# Properties predicted by machine learning for materials that may not exist (not calculations)

Calculations on YTiNbMo<sub>2</sub>O<sub>12</sub> (space group Cm) with ML-r2SCAN yield a maximum polar-mode LO frequency ω<sub>LO</sub> of 1023 cm^-1.

Calculations on K<sub>2</sub>WO<sub>2</sub>S<sub>2</sub> (space group C2/c) with ML-r²SCAN and r²SCAN+rVV10 yield a maximum polar-mode LO frequency ω<sub>LO</sub> of 934 cm^-1.

With ML-r²SCAN+U and HSE06, we obtain for NiSnP<sub>2</sub>O<sub>7</sub> (space group P-43m) a maximum polar-mode LO frequency ω<sub>LO</sub> of 1202 cm^-1.

With ML-r2SCAN, we obtain for Sr<sub>3</sub>YCu<sub>3</sub>Ge<sub>2</sub>O<sub>13</sub> (space group Cmc2<sub>1</sub>) a maximum polar-mode LO frequency ω<sub>LO</sub> of 798 cm^-1.

Calculations on Mg<sub>3</sub>Sn<sub>2</sub>O<sub>7</sub> (space group Imm2) with ML-r2SCAN yield a maximum polar-mode LO frequency ω<sub>LO</sub> of 750 cm^-1.

With ML-r²SCAN+U+rVV10 and HSE06, we obtain for NiBr<sub>2</sub> (space group R-3m) a maximum polar-mode LO frequency ω<sub>LO</sub> of 234 cm^-1.

Calculations on TlNbOCl<sub>4</sub> (space group C2) with ML-r²SCAN+rVV10 and r²SCAN yield a maximum polar-mode LO frequency ω<sub>LO</sub> of 900 cm^-1.

With ML-r²SCAN+rVV10 and r²SCAN, we obtain for Ag2In2SeS3 (space group C2) a maximum polar-mode LO frequency ω<sub>LO</sub> of 336 cm^-1.